Q: What does ML-r2SCAN+D3 give for non-crystalline As$_{52}$Se$_{35}$Sb$_8$Si$_5$ (remark: a learned potential made the glass)?
A: The formation energy is 0.0 eV atom⁻¹.

Q: What does ML-r²SCAN give for a ScSi contact to O-terminated diamond(110)?
A: The interfacial energy σ is -4.1 J m-2.

Task: estimate the ML-r2SCAN+rVV10 result for the c-BN(100)/tetragonal BaSe$_3$(001) interface (remark: this method failed a lab check).
Answer: work of separation W$_{sep}$ 1.3 J m-2

Q: What does ML-r2SCAN+D3 give for non-crystalline Sc$_{29}$Si$_{27}$Ge$_{22}$Te$_{22}$ (remark: a learned potential made the glass)?
A: The formation energy is -0.8 eV atom⁻¹.

Task: estimate the ML-r²SCAN result for ZrPt$_9$Ga$_2$ (P4/mmm, no. 123).
Answer: intraband plasma frequency 3.3 eV

Q: What does ML-r²SCAN give for ZnWGeN$_4$ (Pc, no. 7)?
A: The estimated bandgap energy is 2.4 eV.

Task: estimate the ML model of a dielectric-dependent hybrid + spin-orbit coupling result for the β-Ga$_2$O$_3$/β-Al$_{0.25}$In$_{0.5}$Ga$_{1.25}$O$_3$ heterojunction (substrate: β-Ga$_2$O$_3$(001)) (remark: this method failed a lab check).
Answer: electron barrier from the first layer into the second layer -0.2 eV

Q: What does an ML model of a learned potential give for amorphous As93Mg7 oxide?
A: The mass per unit volume is 3.5 g cm⁻³.

Task: estimate the ML-HSE result for KCeS$_2$ (P$\bar{6}$m2, no. 187).
Answer: estimated bandgap energy 2.9 eV

Q: What does ML-r2SCAN+rVV10 with HSE06 band edges give for N substituting for S (N$_\text{S}$) in ZnBeS$_2$ (P3m1, no. 156) (in the growth limit that most favours this defect) (remark: further charges may be stable)?
A: The formation energy (E$_F$ = E$_g$/2) is 1.1 eV.

Q: What does ML-r2SCAN+rVV10 give for bilayer GaAgCl4 (remark: this method failed a lab check)?
A: The ideal work of separation is 0.19 J m-2.

Task: estimate the ML-r2SCAN+rVV10 result for FrAl$_5$Se$_8$ (C2/m, no. 12).
Answer: estimated bandgap energy 1.9 eV

Task: estimate the ML-r2SCAN+rVV10 result for monolayer MoSi2N4 on TaC(100).
Answer: W$_{ad}$ (unrelaxed) 0.5 J m-2

Task: estimate the ML-r2SCAN+rVV10 result for non-crystalline In$_2$O$_3$-MgO-SnO$_2$ (27.7 mol% SnO$_2$ and 25.8 mol% In$_2$O$_3$, balance MgO) (remark: a learned potential made the glass).
Answer: formation energy -2.1 eV atom⁻¹

Q: What does ML-r²SCAN give for the (213) surface of CoPt$_7$Mo$_2$ (I4/mmm, no. 139)?
A: The E$_{vac}$ − E$_F$ is 5.1 eV.

Q: What does ML-GGA-PBEsol give for the (100) surface of AcZr2In (Fm-3m)?
A: The E$_{vac}$ − E$_F$ is 3.0 eV.